Machine-learning estimates, not calculations

Nb (110) (Im$\bar{3}$m)/V$_{3}$Si (110) (Pm$\bar{3}$n) junction by ML-estimated r2SCAN+rVV10 → work of separation 4.8 J/m^2